Co₂FeAl(100) on a Pt₃Ge(112) substrate was studied in ML-r2SCAN+rVV10 (remark: this method failed a lab check), where its ideal work of separation (W_sep) equals 4.54 J/m2.
Within ML-r²SCAN, the (010) surface of CaBiLi2 (Cmcm) is found to have a work function φ of 2.32 eV.
Within ML-r2SCAN+rVV10, AuSn(101̄0) on an Y₃Ge₄(001) substrate (remark: this method failed a lab check) is found to have an ideal work of separation (W_sep) of 1.72 J/m2.
Within ML-r2SCAN+rVV10 with HSE06 band edges, a VRh₃(100)/KNdS₂(101̄4) Schottky contact (remark: this method failed a lab check; 4f levels left out) is found to have a Schottky barrier to the conduction band of 0.52 eV.